ML estimates for real and hypothetical materials (not calculations).

| Formula | Symmetry | Theory | Result |
|---|---|---|---|
| ZrV7 (112) surface | P4/mmm, no. 123 | ML-DFT (r2SCAN) | isotropic surface stress f (tensile positive) 1.15 N/m |
| I-42d CuAlSe2(110) on R-3 CaPtF6(12-32) | - | ML-r²SCAN+rVV10 | shortest film–substrate distance 1.71 Å |